Estimates, from a fitted model

Each compound, then its ML-estimated static dielectric constant
TlLa3S2O12 13.1
F$_6$ReTl$_2$ 13.0
Ca$_2$CrMgO$_6$ 15.5
Si$_{0.855}$Ge$_{0.095}$O 7.2
Ba$_2$TbAs$_{0.03}$Nb$_{0.97}$Ce$_{0.018}$O$_{6.036}$ 38.9
CaO$_{11}$Se$_2$W$_2$ 14.1
MnFeO3 18.9
BaNa$_2$O$_{12}$V$_4$ 8.9
CaMg$_4$O$_{15}$Ta$_4$ 24.2
K$_2$O$_4$V 7.6
CdNiO$_2$ 15.1
Gd2MnRuO6 [P21/c] 21.3
Cu0.22Mn0.8O2 15.2
Ba2Sr3Nb4O15 56
melilite-type CuO$_7$Si$_2$Sr$_2$ 8.0
Mn$_3$MoO$_6$ 23.8
Cu$_3$S$_8$Sb$_2$ [No. 14] 14.7
Ba$_2$DyNbCe$_{0.018}$O$_{5.7984}$S$_{0.2416}$ 42.4
FNdSe 16.7
Ti2Cd2Ga2Se8S 16.6
MoO$_6$Sr$_3$ 21.1
Si$_{0.111}$Ge$_{0.629}$V$_{0.21}$O$_2$ 8.0
Ni$_{0.2}$Zn$_{0.8}$S 9.2
Tl2H5CuClO4 9.7
MnOPTm 17.7
ClK$_{0.9}$Na$_{0.1}$ 4.99
F 2.82
Cr$_3$Mg$_2$Na$_2$O$_{12}$ 7.1
HgO$_5$SiSr 11.8
CeO$_3$Y [No. 167] 21.5
SmI$_{0.1}$Br$_{2.9}$ 11.1
silver hydride 16.7